Estimates, from a fitted model

For each compound: ML-estimated thermal conductivity [W/m·K]; ML-estimated volume per atom [Å³/atom]; ML-estimated Debye temperature θ_D [K]; ML-estimated elastic modulus E [GPa]
Yb1.32Sc0.68Si2O7: 4.07, 12.20, 535, 197
Mo10Se40I3: 1.40, 26.8, 167, 28.2
Zn0.8Be0.2O: 13.7, 10.84, 490, 147
CsYSe2: 1.79, 32.1, 218, 58
CoBr3: 1.28, 26.4, 147, 23.3
Cs2YbGdF8: 1.66, 18.71, 239, 55
Cd2Ge: 12.1, 22.7, 231, 66
KBi(WN4)2: 3.08, 15.94, 253, 70